Q: What does ML-r2SCAN+U give for rhombohedral BaMnO$_{8}$Se$_{2}$ (R-3)?
A: The single-crystal elastic constant C13 is 33 GPa.

Task: estimate the ML-r2SCAN+rVV10 result for R-3m KHoS$_{2}$(0001) on a P-31m InSiTe$_{3}$(0001) substrate.
Answer: interface dipole Δ -2.58 eV

Q: What does ML-r²SCAN give for hexagonal Al$_{3}$NiSi$_{2}$Sr$_{3}$ (P-62m)?
A: The Im ε$_{inter}$ at ħω = 0.5 eV is 16.9.

Task: estimate the ML-r²SCAN result for trigonal AgAlCaF$_{6}$ (P-31c).
Answer: E$_{CB2}$ − E$_{CB1}$ 1.13 eV

Task: estimate the ML-r²SCAN result for Ca2ZnPt3 (R-3m).
Answer: ρλ figure of merit along the worst transport axis 19.5 ×10⁻¹⁶ Ω m²

Q: What does ML-r²SCAN give for orthorhombic dipotassium pentafluoroaluminate (K$_{2}$AlF$_{5}$) (Pmn2$_{1}$)?
A: The DOS effective mass m*$_{DOS}$ (holes) is 19.2 m0.

Task: estimate the ML-r2SCAN+rVV10 shifted to the HSE06 gap result for tetragonal Br$_{5}$CdCs$_{2}$Rb (I4/mcm).
Answer: index of refraction for c-polarized light (589 nm) 1.77

Task: estimate the ML-r²SCAN result for PrRhSr2 (I-42d).
Answer: Im ε$_{inter}$ at ħω = 0.75 eV 39.6

Task: estimate the ML-r²SCAN result for hexagonal Al$_{3}$IrSn$_{2}$Zr$_{3}$ (P-62m).
Answer: single-crystal elastic constant C11 162 GPa

Task: estimate the ML-r2SCAN+rVV10 with HSE06 band edges result for the Cmcm TaB(010)/R-3m KTbS$_{2}$(10-14) contact (remark: this method failed a lab check; 4f levels left out).
Answer: Schottky barrier to the valence band 2.72 eV

Task: estimate the ML-r2SCAN+rVV10 result for Fm-3m YSb(100) on a Pnma GaO$_{2}$H(100) substrate.
Answer: shortest distance across the interface 2.34 Å

Task: estimate the ML-HSE result for AgHgGeF6 (P-31c).
Answer: reflectance in the transparent region below the gap 0.0568

Task: estimate the ML-r2SCAN + SOC result for monoclinic Ra$_{2}$S$_{4}$Si (P2$_{1}$/m).
Answer: valence-band spin splitting 0.00 meV

Task: estimate the ML-r²SCAN result for tetragonal AlScTiZn (I-4m2).
Answer: width of the energy range where the principal components of Re ε differ in sign 0.000 eV

Task: estimate the ML-r2SCAN+rVV10 result for a Li(110)/rock salt-structured BaO(001) stack.
Answer: interface spacing 2.52 Å

Q: What does ML-r²SCAN give for trigonal CrLiS$_{2}$ (P-3m1) (T = 300 K)?
A: The heat-capacity-weighted anharmonic phonon linewidth as a percentage of frequency is 1.90.

Q: What does ML-r2SCAN+rVV10 shifted to the HSE06 gap give for triclinic Br$_{6}$CsFrPu (P-1)?
A: The absorption threshold for vertical transitions at α = 1 μm⁻¹ is 2.21 eV.

Q: What does ML-r²SCAN give for Au3Si3Zn8 (Immm)?
A: The Im ε$_{inter}$ at ħω = 0.75 eV is 51.1.

Task: estimate the ML-r²SCAN result for tetragonal Ca$_{4}$O$_{10}$Ti$_{3}$ (I4/mmm) (T = 300 K).
Answer: lattice thermal diffusivity α$_{L}$ 1.17 mm²/s

Q: What does ML-r²SCAN give for hexagonal As$_{3}$Sc$_{3}$Si$_{2}$Ta (P-62m)?
A: The Im ε$_{inter}$ at ħω = 0.75 eV is 27.0.

Q: What does ML-r²SCAN give for B2SeTe2 (I41md)?
A: The effective electron mass in the c direction is 0.65 m0.

Q: What does ML-r²SCAN give for LaSb2SiP (C2)?
A: The single-crystal elastic constant C13 is 28 GPa.

Task: estimate the ML-r2SCAN+rVV10 result for tetragonal CrH$_{12}$N$_{4}$O$_{4}$Pd (I4$_{1}$/amd).
Answer: energy offset between the first and second valence bands 0.000 eV

Q: What does ML-r2SCAN+rVV10 give for monoclinic AuNb$_{2}$PS$_{10}$ (Pm)?
A: The E is 40.1 GPa.